# Surrogate-model predictions for possibly hypothetical materials (not first-principles results)

We ran ML-r2SCAN on Dy4MgTi2MnO12 (space group P21212) and found that its r2SCAN-BTE orientationally averaged lattice thermal conductivity at 300 K in the isotopically pure limit is 3.9 W m⁻¹ K⁻¹.

When PbCa6O12 (space group P-1) (temperature: 300) is calculated with ML-r2SCAN, the r2SCAN-BTE orientationally averaged lattice thermal conductivity at 300 K in the isotopically pure limit is 4.2 W m⁻¹ K⁻¹.

When BiSeBr (space group P4/mmm) (at 300 K) is calculated with ML-r2SCAN+rVV10, the κ_lat without phonon-isotope scattering is 1.65 W m⁻¹ K⁻¹.

We ran ML-r2SCAN+U on TeCu(PO4)2F2 (space group P-1) (at 300 K) and found that its κ_lat without phonon-isotope scattering is 2.25 W m⁻¹ K⁻¹.

When ordered K0.5Na0.5C (space group Pnma) (at 300 K) is calculated with ML-r2SCAN, the κ_lat without phonon-isotope scattering is 1.99 W m⁻¹ K⁻¹.

When Y2Al2Ga4Ge3O18 (space group P-1) (temperature: 300) is calculated with ML-r2SCAN, the r2SCAN-BTE orientationally averaged lattice thermal conductivity at 300 K in the isotopically pure limit is 5.0 W m⁻¹ K⁻¹.

We ran ML-r2SCAN on Li2CaSi2O5(CO3) (space group P6322) (at 300 K) and found that its κ_lat without phonon-isotope scattering is 3.6 W m⁻¹ K⁻¹.

When VCu5AsO10 (space group P-1) (at 300 K) is calculated with ML-r2SCAN, the κ_lat without phonon-isotope scattering is 3.03 W m⁻¹ K⁻¹.

When Lu15ScO24 (space group C2) (at 300 K) is calculated with ML-r2SCAN, the κ_lat without phonon-isotope scattering is 12.1 W m⁻¹ K⁻¹.

We ran ML-r2SCAN on SrLuSi4N7 (space group P63mc) (at 300 K) and found that its κ_lat without phonon-isotope scattering is 9.1 W m⁻¹ K⁻¹.

We ran ML-r2SCAN on NiSi2N3 (space group Imm2) (temperature: 300) and found that its r2SCAN-BTE orientationally averaged lattice thermal conductivity at 300 K in the isotopically pure limit is 39 W m⁻¹ K⁻¹.

We ran ML-r2SCAN on BaInNb2N5 (space group P21) (temperature: 300) and found that its r2SCAN-BTE orientationally averaged lattice thermal conductivity at 300 K in the isotopically pure limit is 2.80 W m⁻¹ K⁻¹.

We ran ML-r2SCAN+rVV10 on SrCeSn4GeS8 (space group I4) and found that its r2SCAN-BTE orientationally averaged lattice thermal conductivity at 300 K in the isotopically pure limit is 0.73 W m⁻¹ K⁻¹.

We ran ML-r2SCAN+rVV10 on Mg2Al2Se2S3 (space group P-3m1) (at 300 K) and found that its κ_lat without phonon-isotope scattering is 9.4 W m⁻¹ K⁻¹.

When MgP2 (space group P21/c) (temperature: 300) is calculated with ML-r2SCAN+rVV10, the r2SCAN-BTE orientationally averaged lattice thermal conductivity at 300 K in the isotopically pure limit is 11.2 W m⁻¹ K⁻¹.

We ran ML-r2SCAN on Bi2Si4O11 (space group P2/c) (at 300 K) and found that its κ_lat without phonon-isotope scattering is 2.28 W m⁻¹ K⁻¹.

We ran ML-r2SCAN on Na3TmSi2O7 (space group P63) and found that its r2SCAN-BTE orientationally averaged lattice thermal conductivity at 300 K in the isotopically pure limit is 1.56 W m⁻¹ K⁻¹.

When Ca2LaLiF8 (space group I4/mmm) is calculated with ML-r2SCAN, the r2SCAN-BTE orientationally averaged lattice thermal conductivity at 300 K in the isotopically pure limit is 3.7 W m⁻¹ K⁻¹.

When BaCrP2O7 (space group P21/c) (at 300 K) is calculated with ML-r2SCAN+U, the κ_lat without phonon-isotope scattering is 1.74 W m⁻¹ K⁻¹.

We ran ML-r2SCAN+U on Ba4CaC2MoO12 (space group R3m) (at 300 K) and found that its κ_lat without phonon-isotope scattering is 1.01 W m⁻¹ K⁻¹.

We ran ML-r2SCAN on MgZn3Si4As6P2 (space group R-3m) and found that its r2SCAN-BTE orientationally averaged lattice thermal conductivity at 300 K in the isotopically pure limit is 6.9 W m⁻¹ K⁻¹.

When AsTaO4 (space group I41md) is calculated with ML-r2SCAN, the r2SCAN-BTE orientationally averaged lattice thermal conductivity at 300 K in the isotopically pure limit is 3.4 W m⁻¹ K⁻¹.

We ran ML-r2SCAN on Y3BiO6 (space group Cmc21) (at 300 K) and found that its κ_lat without phonon-isotope scattering is 2.35 W m⁻¹ K⁻¹.

When LiZnGaSnP2S2 (space group P-421m) (temperature: 300) is calculated with ML-r2SCAN, the r2SCAN-BTE orientationally averaged lattice thermal conductivity at 300 K in the isotopically pure limit is 18.1 W m⁻¹ K⁻¹.

We ran ML-r2SCAN+U on FeO(OMg) (space group R-3m) (at 300 K) and found that its κ_lat without phonon-isotope scattering is 15.9 W m⁻¹ K⁻¹.

We ran ML-r2SCAN+rVV10 on Ag2HgSiSe2S2 (space group Fmm2) and found that its r2SCAN-BTE orientationally averaged lattice thermal conductivity at 300 K in the isotopically pure limit is 0.33 W m⁻¹ K⁻¹.

We ran ML-r2SCAN on Mg8Be8PbSn15P32 (space group P-4) (temperature: 300) and found that its r2SCAN-BTE orientationally averaged lattice thermal conductivity at 300 K in the isotopically pure limit is 16.5 W m⁻¹ K⁻¹.

When Rb2Ba3NaNb2AgS10 (space group P-1) (at 300 K) is calculated with ML-r2SCAN+rVV10, the κ_lat without phonon-isotope scattering is 0.43 W m⁻¹ K⁻¹.

We ran ML-r2SCAN on SrNb2O4 (space group Pmm2) and found that its r2SCAN-BTE orientationally averaged lattice thermal conductivity at 300 K in the isotopically pure limit is 20.6 W m⁻¹ K⁻¹.

When Ra3Ge4P6 (space group P21/m) (at 300 K) is calculated with ML-r2SCAN, the κ_lat without phonon-isotope scattering is 1.05 W m⁻¹ K⁻¹.

We ran ML-r2SCAN on Rb2CoS2 (space group Ibam) (at 300 K) and found that its κ_lat without phonon-isotope scattering is 1.38 W m⁻¹ K⁻¹.

We ran ML-r2SCAN on CaAl2HfO6 (space group Pbcn) (at 300 K) and found that its κ_lat without phonon-isotope scattering is 4.8 W m⁻¹ K⁻¹.